Rough figures, taken from calculations and perturbed at random

With approximate HSE06, we obtain for a substitutional B dopant complexed with a substitutional Sb dopant in Si (silicon) an E_b (positive means attraction) for E_F at midgap of 0.47 eV.